Estimated by a model fitted to DFT

According to ML-HSE06, a nitrogen vacancy paired with a missing nitrogen atom in wurtzite AlN (space group P63mc) (remark: shallow levels aren't counted) has a +4/+3 charge-state transition energy above the VBM of 0.56 eV.